Surrogate-model predictions

P63/mmc Sr(10-11) on P4/mbm Mo3B2(110)
functional: ML-predicted r2SCAN+rVV10
ideal work of separation: 2.35 J/m^2

AlInP2(100) (P-4m2) [zincblende (110)] covered by KNbO3(010) (Amm2)
functional: ML-predicted r2SCAN+rVV10
ideal work of separation: 1.48 J/m^2